Surrogate-model predictions for real and hypothetical materials (not simulated directly):

Crystal	Symmetry	Functional	Remark	Result
GdGa₃Fe₉Cu₄Rh₁₂	Pm	ML-r²SCAN	-	shear modulus 71 GPa
diamond (001) covered by Rh₂Sn	-	ML-r²SCAN	-	interface energy 4.27 J m-2
CuPd (110)–LaAlO₃ (101̄4) interface	-	ML-r²SCAN+rVV10	this method failed a lab check	work of separation 1.38 J m-2
Ba₁₈Ca₂As₃P₆F₁₃	C2/m	ML-HSE06	-	predicted band gap 1.68 eV